Surrogate-model predictions

Compound; Space group; Case; Functional; Result
cuprite dicopper oxide; -; pair made of a substitutional Li impurity at the Cu site and the N interstitial; ML-predicted hybrid DFT (HSE06); binding energy (positive if they attract) (Fermi level at the valence band's top) 0.67 eV
alpha-quartz silicon dioxide; P3221; pair made of a substitutional Ga impurity at the Si site and a substitutional Sn impurity at the Si site; ML-estimated hybrid DFT (HSE06); binding energy (positive if they attract) (Ga_Si(+1) + Sn_Si(0) → Ga_Si–Sn_Si(+1)) 0.17 eV
diamond cubic Si; Fd-3m; C on Si's site next to interstitial Mn; ML-hybrid DFT (HSE06); binding energy (positive if they attract) (between neutral defects) 0.19 eV
monoclinic hafnium dioxide; P21/c; pair made of a substitutional Lu impurity at the Hf site and the vanadium interstitial; ML-hybrid DFT (HSE06); binding energy (positive if they attract) (Fermi level at the conduction band's bottom) -0.18 eV
boron nitride; F-43m; pair made of a substitutional Fe impurity at the B site and the F interstitial; ML-hybrid DFT (HSE06); binding energy (positive if they attract) (Fe_B(0) + F_i(0) → Fe_B–F_i(0)) 1.72 eV
beta-silicon nitride; -; pair made of a substitutional Nb impurity at the Si site and a Si antisite on the N site; estimated hybrid DFT (HSE06); binding energy (positive if they attract) (Nb_Si(-2) + Si_N(-1) → Nb_Si–Si_N(-3)) 0.74 eV
rutile stannic oxide; P42/mnm; pair made of a substitutional Hf impurity at the Sn site and a substitutional N impurity at the O site; surrogate hybrid DFT (HSE06); binding energy (positive if they attract) (between neutral defects) -0.2 eV
zircon (ZrSiO4); -; pair made of a substitutional As impurity at the Zr site and a substitutional Na impurity at the Si site; surrogate hybrid DFT (HSE06); binding energy (positive if they attract) (As_Zr(+1) + Na_Si(+1) → As_Zr–Na_Si(+2)) 0.97 eV
3C-silicon carbide; -; pair made of a substitutional Be impurity at the Si site and a substitutional Sb impurity at the C site; estimated hybrid DFT (HSE06); binding energy (positive if they attract) (between neutral defects) 3.76 eV
germanium-I; -; pair made of the N interstitial and the Na interstitial; ML-predicted hybrid DFT (HSE06); binding energy (positive if they attract) (N_i(0) + Na_i(+1) → N_i–Na_i(+1)) 0.54 eV
periclase (magnesia); -; pair made of a substitutional Br impurity at the O site and a substitutional Ge impurity at the Mg site; ML-hybrid DFT (HSE06); binding energy (positive if they attract) (Br_O(-1) + Ge_Mg(-2) → Br_O–Ge_Mg(-3)) 1.63 eV
zinc telluride; F-43m; pair made of a substitutional F impurity at the Te site and a substitutional Sn impurity at the Zn site; estimated hybrid DFT (HSE06); binding energy (positive if they attract) (Fermi level at the conduction band's bottom) 1 eV
β-gallia; C2/m; pair made of a substitutional Mo impurity at the Ga site and the Li interstitial; surrogate hybrid DFT (HSE06); binding energy (positive if they attract) (Fermi level at mid-gap) -0.35 eV
HZO; Pc; pair made of a substitutional B impurity at the Zr site and a substitutional F impurity at the O site, ordered alloy; surrogate hybrid DFT (HSE06); binding energy (positive if they attract) (between neutral defects) 4.92 eV
2H-MoS2; P63/mmc; B on Mo's site next to a vacancy of Mo; surrogate hybrid DFT (HSE06); binding energy (positive if they attract) (B_Mo(-1) + v_Mo(-1) → B_Mo–v_Mo(-2)) 0.94 eV
wurtzite gallium(III) nitride; -; pair made of a substitutional S impurity at the N site and the F interstitial; ML-hybrid DFT (HSE06); binding energy (positive if they attract) (between neutral defects) 3.19 eV
bixbyite yttrium(III) oxide; -; pair made of a substitutional Mg impurity at the Y site and a substitutional P impurity at the Y site; ML-hybrid DFT (HSE06); binding energy (positive if they attract) (Mg_Y(-1) + P_Y(+2) → Mg_Y–P_Y(+1)) 0.9 eV
IGZO; P2/m; pair made of a substitutional Mg impurity at the In site and a substitutional N impurity at the O site, ordered alloy; surrogate hybrid DFT (HSE06); binding energy (positive if they attract) (Mg_In(-1) + N_O(+4) → Mg_In–N_O(+3)) 1.93 eV
cubic scandium(III) oxide; -; pair made of a substitutional Re impurity at the Sc site and the Na interstitial; ML-estimated hybrid DFT (HSE06); binding energy (positive if they attract) (between neutral defects) 1.08 eV
monoclinic zirconium oxide; P21/c; pair made of a substitutional Ca impurity at the Zr site and a substitutional Na impurity at the Zr site; ML-predicted hybrid DFT (HSE06); binding energy (positive if they attract) (between neutral defects) 1.56 eV
cubic diamond (carbon); -; pair made of a substitutional Al impurity and the Cr interstitial; estimated hybrid DFT (HSE06); binding energy (positive if they attract) (between neutral defects) 5.11 eV
theta-aluminium oxide; -; pair made of a substitutional Ta impurity at the Al site and a substitutional Zn impurity at the Al site; surrogate hybrid DFT (HSE06); binding energy (positive if they attract) (Ta_Al(+2) + Zn_Al(0) → Ta_Al–Zn_Al(+2)) 0.23 eV
cubic boron arsenide; -; pair made of a substitutional Mo impurity at the B site and a substitutional Ti impurity at the B site; ML-predicted hybrid DFT (HSE06); binding energy (positive if they attract) (Mo_B(+1) + Ti_B(0) → Mo_B–Ti_B(+1)) 0.37 eV
B4 zinc(II) oxide; -; pair made of a substitutional Al impurity at the Zn site and a substitutional Ti impurity at the Zn site; estimated hybrid DFT (HSE06); binding energy (positive if they attract) (between neutral defects) -0.54 eV